Machine-learning estimates, not calculations

At the ML-estimated HSE06 level, one Nb atom in place of a host Al atom immediately neighbouring Mn on the Al sublattice in wurtzite AlN shows a charge-neutral pair binding energy of 2.55 eV.

At the ML-estimated HSE06 level, Be substituting for Zn next to an extra, interstitial Cr atom in wurtzite ZnO [P63mc] shows a binding energy associated with Be_Zn(0) + Cr_i(+3) → Be_Zn–Cr_i(+3) of 0.76 eV.

According to ML-estimated HSE06, the Mg_C-Se_C complex in diamond has a binding energy (positive if they attract) (Mg_C(0) + Se_C(+2) → Mg_C–Se_C(+2)) of 3.09 eV.

At the ML-predicted HSE06 level, the B_In-Sn_In pair in zinc-blende InP [F-43m] shows a binding energy in the neutral charge state of -0.03 eV.

According to ML-predicted HSE06, the Be_Si-Ga_C pair in 4H-SiC has a binding energy in the neutral charge state of 2.95 eV.

At the surrogate HSE06 level, the Mo-on-Hf substitution in the first coordination shell of one Mo atom in place of a host Hf atom in HfO2 [Pca21] shows a defect-pair binding energy for Mo_Hf(0) + Mo_Hf(+1) → Mo_Hf–Mo_Hf(+1) of 0.24 eV.

According to ML-HSE06, B on Be's site next to Zn on Be's site in wurtzite BeO has a binding energy with pair and constituents neutral of 0.57 eV.

At the ML-predicted HSE06 level, W substituting for Si paired with the Ag_Si substitutional defect at nearest-neighbour distance in orthorhombic Si2N2O shows a binding energy (attraction positive) for Ag_Si(-2) + W_Si(0) → Ag_Si–W_Si(-2) of 1.76 eV.

According to ML-HSE06, the Sc-on-Hf substitution paired with Ag on the Zr sublattice at nearest-neighbour distance in HfZrO4 [Pc] (an ordered alloy) has a binding energy with pair and constituents neutral of 0.81 eV.

According to surrogate HSE06, a silicon atom occupying an oxygen site next to a hydrogen atom at an interstitial site in β-Ga2O3 has a binding energy (positive if they attract) (between neutral defects) of 1.49 eV.

At the ML-predicted HSE06 level, the B_Ga-Be_Ga complex in zinc-blende GaP [F-43m] shows a binding energy (Fermi level at mid-gap) of -0.07 eV.

At the ML-estimated HSE06 level, a nearest-neighbor pair of antimony replacing a hafnium atom and rhenium in place of one hafnium atom in hafnon (HfSiO4) shows a binding energy, neutral complex from neutral partners of 0.7 eV.

At the ML-estimated HSE06 level, a complex of a B_Ga substitution and gallium at a zinc site in InGaZnO4 [P2/m] (an ordered alloy) shows a binding energy with the Fermi level at the conduction band's bottom of 0.14 eV.

According to ML-estimated HSE06, In on the Si sublattice and an empty Si lattice site on neighbouring sites in β-Si3N4 has a fixed-charge binding energy for In_Si(+1) + v_Si(0) → In_Si–v_Si(+1) of 2.08 eV.

According to ML-estimated HSE06, the Cr_i defect in the first coordination shell of P at a site normally held by O in Cu2O [Pn-3m] has a neutral complex dissociation energy of 1.95 eV.

At the estimated HSE06 level, Ag on Si's site next to Sn on Si's site in silicon shows a neutral-state association energy of 0.29 eV.